Approximate values from a learned model:

With ML-r2SCAN meta-GGA, we obtain for hafnium gallium oxide glass (Ga/(Hf+Ga) = 0.14) (remark: a learned potential made the glass) a static relative permittivity εr of 18.
Calculations on trigonal Hf6WAl3C6Bi2 (P-3m1, no. 164) with ML-r²SCAN+rVV10 yield a ΔHf of -0.7 eV atom⁻¹.
Calculations on a film of orthorhombic Fe3C(110) on trigonal ZrSe2(0001) with ML-r²SCAN+rVV10 with HSE06 band edges (remark: this method failed a lab check) yield an electron injection barrier of 0.2 eV.
Calculations on monoclinic AlCu3Sr4Ge4 (Pm, no. 6) with ML-r²SCAN+rVV10 yield a predicted band gap of 0.0 eV.
Calculations on amorphous Si39In13S48 with ML-r²SCAN+rVV10 (remark: a learned potential made the glass) yield an E of 37 GPa.
With an ML model of the study of adsorption in HSE06+D4 (starting from r²SCAN's structures), we obtain for a (111)-oriented cubic AlCe3N surface (Pm-3m, no. 221) a ΔE_ads(CH3) at the HSE06-D4 level of -0.2 eV.
Calculations on Al-Si-O-N glass (cation ratio Al:Si = 57:43, N/(N+O) = 0.35) with ML-HSE06 hybrid DFT (remark: a learned potential made the glass) yield a predicted bandgap energy with band tails included of 4.3 eV.
With ML-r2SCAN meta-GGA, we obtain for a (103)-oriented tetragonal TaTi3N4 surface (I4/mmm, no. 139) a vacuum work function of 3.0 eV.
Calculations on a bilayer of Ta2VS6 with ML-r²SCAN+rVV10 (remark: this method failed a lab check) yield a separation work of 0.34 J/m².
Calculations on a Ga atom occupying a Si lattice site in tetragonal SiS2 (I-42d, no. 122) with an ML model of the study of a defect (r²SCAN, against HSE06's band edges) (remark: further charges may be stable) yield a ΔHf of the defect at EF = E_VBM + Eg/2 in its most favorable growth limit of 0.1 eV.
With an ML model of a dielectric-dependent hybrid+SOC, we obtain for a BaTi0.5Sn0.5O3/AgNbO3 heterostructure (substrate: BaSnO3(001)) (remark: this method failed a lab check) a valence band offset (BaSn0.5Ti0.5O3 relative to AgNbO3) of -0.8 eV.
With ML-r2SCAN meta-GGA, we obtain for Y5Au3 (P63/mcm) a predicted band gap of 0.0 eV.
Calculations on Ca10Al3In7Sn9Pt8 (P4/mmm) with ML-r2SCAN meta-GGA yield a plasma frequency ωp of 3.3 eV.
Calculations on Ge–Te–Se glass (12 at.% Ge, 40 at.% Te and 48 at.% Se) with ML-r²SCAN+rVV10 (remark: a learned potential made the glass) yield a ΔE_form of 0.0 eV atom⁻¹.
Calculations on a film of cubic YMg(100) on cubic ZnSe2(100) with ML-r²SCAN+rVV10 with HSE06 band edges (remark: this method failed a lab check) yield an electron injection barrier of 0.8 eV.
With ML-r²SCAN+rVV10, we obtain for rhombohedral Pb5TeS4 (R-3m, no. 166) a bulk modulus B0 of 57 GPa.
Calculations on HfBaBiOx glass (Hf:Ba:Bi = 51:31:18) with ML-r²SCAN+rVV10 (remark: a learned potential made the glass) yield a mass density (ρ) of 7.7 g/cm³.
Calculations on orthorhombic Ce4SrP5 (Immm, no. 71) with ML-r²SCAN+rVV10 yield a predicted band gap of 0.0 eV.
Calculations on cubic InRhEr4 (F-43m, no. 216) with ML-r2SCAN meta-GGA yield a plasma frequency ωp of 1.2 eV.
With an ML model of a learned potential, we obtain for lanthanum aluminum yttrium oxide glass (La0.67Al0.24Y0.09O1.5) a mass density (ρ) of 5.4 g/cm³.
With ML-r²SCAN+rVV10, we obtain for triclinic C12H14N2O10U (P-1, no. 2) (absolute temperature 300 K) a lattice thermal conductivity κ_pure of isotopically pure material of 1.5 W/(m K).
Calculations on the Sb(0001)/h-BN monolayer junction with ML-r²SCAN+rVV10 yield a rigid work of separation of 0.2 J/m².
With ML-r²SCAN with HSE06's shift, we obtain for AlHfTiOx glass (Al:Hf:Ti = 46:34:20) (remark: a learned potential made the glass; this method failed a lab check) a predicted E_Tauc of 4.3 eV.
With ML-HSE06+SOC, we obtain for a Ge0.96875Si0.03125/Al0.5Ga0.5P0.6875Sb0.3125 heterostructure (substrate: GaP(001)) (remark: this method failed a lab check) a valence band offset (Si0.03125Ge0.96875 relative to Al0.5Ga0.5P0.6875Sb0.3125) of 0.6 eV.